Surrogate-model predictions

At the ML-predicted r2SCAN+rVV10 level, Fm-3m Ca(100) on a P21/c Ca3WO6(001) substrate (remark: this method failed a lab check: work of separation) shows a work of separation of 1.71 J/m².